Predictions of a model fitted to DFT for materials that may not exist (not first-principles results):

[ML-r2SCAN+rVV10] BaNb4O6(001) (P4/mmm)/Nb4AlC3(0001) (P6_3/mmc) interface: work function difference (BaNb4O6 minus Nb4AlC3) = -1.43 eV
[ML-r2SCAN+rVV10] LaMg2(100) (Fd-3m)/NbAs(001) (I4_1md) interface: work function difference (LaMg2 minus NbAs) = -0.98 eV